| Formula | Theory | Remark | Work of separation [J/m²] |
|---|---|---|---|
| hexagonal YSi2(10-11)/cubic SrO(100) junction | ML-r2SCAN+rVV10 | this method failed a lab check | 0.80 |
| Fm-3m LaS(100) on Pmc21 ScAlN2(010) [wurtzite (10-10)] | ML-r2SCAN+rVV10 | this method failed a lab check | 1.23 |
| P42/mnm SnO2(100) on Pn-3m SiC2N4(111) | ML-r2SCAN+rVV10 | this method failed a lab check | 1.07 |
| tetragonal HgCdTe2(112) [zincblende (110)]/orthorhombic TiSi(110) junction | ML-r2SCAN+rVV10 | this method failed a lab check | 1.16 |
| P63/mmc TlInS2(0001) on F-43m CdSe(110) | ML-r2SCAN+rVV10 | this method failed a lab check | 0.28 |
| cubic ScPd3(100)/cubic GaAs(100) junction | ML-r2SCAN+rVV10 | this method failed a lab check | 2.82 |
| cubic VN(100)/TiSi2(010) (Fddd) junction, lattice match 2 | ML-r2SCAN+rVV10 | this method failed a lab check | 1.81 |
| tetragonal BaSe3(001)/SnSe(010) (Cmcm) junction | ML-r2SCAN+rVV10 | this method failed a lab check | 0.31 |
| body-centered cubic Na(110)/tetragonal Cu2ZnSiTe4(001) junction | ML-r2SCAN+rVV10 | this method failed a lab check | 0.97 |
| Ia-3 Dy2O3(110) on Pnma Sb2S3(100) | ML-r2SCAN+rVV10 | this method failed a lab check | 0.68 |
| zinc-blende AgI(110)/monoclinic AlGa3N4(010) [wurtzite (11-20)] junction | ML-r2SCAN+rVV10 | this method failed a lab check | 0.53 |
| orthorhombic Ag3PS4(010)/trigonal La2O3(01-11) junction | ML-r2SCAN+rVV10 | this method failed a lab check | 0.63 |
| P2/c ScNbO4(010) on Fm-3m BaS(100) | ML-r2SCAN+rVV10 | this method failed a lab check | 0.69 |
| face-centered cubic Pt(100)/hexagonal BN(0001) junction | ML-r2SCAN+rVV10 | this method failed a lab check | 0.58 |
| monoclinic CuAl(11-2)/antifluorite Na2Te(110) junction, lattice match 2 | ML-r2SCAN+rVV10 | this method failed a lab check | 0.82 |
| P4/mmm TaRu(101) on Fm-3m GeTe(110), fit 2 | ML-r2SCAN+rVV10 | this method failed a lab check | 2.35 |
| hexagonal AuSn(10-11)/low-pressure Mg3BN3(10-10) junction | ML-r2SCAN+rVV10 | this method failed a lab check | 1.20 |
| rhombohedral Y2C(10-14)/tetragonal BiOF(001) junction | ML-r2SCAN+rVV10 | this method failed a lab check | 2.30 |
| orthorhombic TiSi(210)/orthorhombic LaRhO3(100) junction | ML-r2SCAN+rVV10 | this method failed a lab check | 2.97 |
| orthorhombic PbO(100)/cubic Y2Ti2O7(100) junction | ML-r2SCAN+rVV10 | this method failed a lab check | 0.39 |
| rhombohedral BiFeO3(11-20)/orthorhombic TiSi(110) junction | ML-r2SCAN+rVV10 | this method failed a lab check | 2.63 |
| tetragonal MoSi2(110)/tetragonal TmOI(001) junction | ML-r2SCAN+rVV10 | this method failed a lab check | 0.38 |
| Fddd SrN6(001) on P63/mmc AuSn(10-10) | ML-r2SCAN+rVV10 | this method failed a lab check | 0.45 |
| I4mm BaSrTi2O6(100) [perovskite (110)] on Fd-3m Si(100) | ML-r2SCAN+rVV10 | this method failed a lab check | 1.71 |
| cubic PbS(100)/cubic HfN(100) junction | ML-r2SCAN+rVV10 | this method failed a lab check | 1.48 |
| rhombohedral CuAlO2(01-12)/low-pressure Mg3BN3(10-10) junction | ML-r2SCAN+rVV10 | this method failed a lab check | 1.18 |
| rhombohedral ZnPdF6(01-12)/tetragonal ZnGa2S4(100) junction | ML-r2SCAN+rVV10 | this method failed a lab check | 0.76 |
| Cm InGa3N4(010) [wurtzite (11-20)] on Pnma BaI2(001) | ML-r2SCAN+rVV10 | this method failed a lab check | 0.60 |
| rhombohedral RbLuS2(0001)/cubic BeSe(110) junction | ML-r2SCAN+rVV10 | this method failed a lab check | 0.17 |
| hexagonal MoTe2(0001)/antifluorite K2S(111) junction | ML-r2SCAN+rVV10 | this method failed a lab check | 0.22 |
| cubic AgBr(100)/fcc Cu(111) junction | ML-r2SCAN+rVV10 | this method failed a lab check | 1.29 |
| Fm-3m SrF2(111) on I4/mmm TiGa3(112) | ML-r2SCAN+rVV10 | this method failed a lab check | 0.67 |